Surrogate-model predictions

{"formula": "Nb₃B₄(001)/TiSe₂(0001)", "xc": "ML-predicted r2SCAN+rVV10", "ideal work of separation (W_sep) [J/m^2]": 2.3}
{"formula": "V₃Sn(100)/K₂PtCl₆(100)", "xc": "ML-predicted r2SCAN+rVV10", "remark": "this method failed a lab check: work of separation", "ideal work of separation (W_sep) [J/m^2]": 1.8}
{"formula": "LaGa₂(0001)/MgS(100)", "xc": "ML-predicted r2SCAN+rVV10", "remark": "this method failed a lab check: work of separation", "ideal work of separation (W_sep) [J/m^2]": 1.1}
{"formula": "Ir(100)/FeAl₆(001)", "xc": "ML-predicted r2SCAN+rVV10", "ideal work of separation (W_sep) [J/m^2]": 6.1}
{"formula": "4H SiC(0001)A/Be₂C(111)", "xc": "ML-predicted r2SCAN+rVV10", "ideal work of separation (W_sep) [J/m^2]": 3.6}
{"formula": "YCuS₂(101)/Cs₂S₃(010)", "xc": "ML-predicted r2SCAN+rVV10", "ideal work of separation (W_sep) [J/m^2]": 0.6}
{"formula": "Nb(110)/LaInO₃(001)", "xc": "ML-predicted r2SCAN+rVV10", "remark": "this method failed a lab check: a work of adhesion's change between two substrates", "separation work [J/m^2]": 3.6}
{"formula": "NbP(103)/NbB(111)", "xc": "ML-predicted r2SCAN+rVV10", "ideal work of separation (W_sep) [J/m^2]": 3.6}
{"formula": "I41/a BaMoO4(001) on I-42m Cu2CdSnS4(001)", "xc": "ML-predicted r2SCAN+rVV10", "ideal work of separation (W_sep) [J/m^2]": 0.5}
{"formula": "MoC(101̄0)/TaN(101̄1) (P6̄m2)", "xc": "ML-predicted r2SCAN+rVV10", "ideal work of separation (W_sep) [J/m^2]": 5.2}
{"formula": "P4/mmm TiAl(101) on R-3m Bi(01-12)", "xc": "ML-predicted r2SCAN+rVV10", "ideal work of separation (W_sep) [J/m^2]": 1.9}
{"formula": "Fm-3m Rh2P(100) on Fm-3m VN(100)", "xc": "ML-predicted r2SCAN+rVV10", "ideal work of separation (W_sep) [J/m^2]": 3}